| Formula | Space group | Theory | Result |
|---|---|---|---|
| ZrNb6Ge | R-3m, #166 | ML-r²SCAN | rms Fermi velocity 3.3 ×10⁵ m/s |
| BaCrN2 | P63/mmc, #194 | ML-r²SCAN | lowest plasmon 9 eV |
| ZnBe13S15 | Cm, #8 | ML-r²SCAN | largest shear d 2.6 pC/N |
| Mn2FeTaO6 | R3 | ML-r²SCAN+U shifted to the HSE06 gap | onset of direct absorption at 1 per μm 2.9 eV |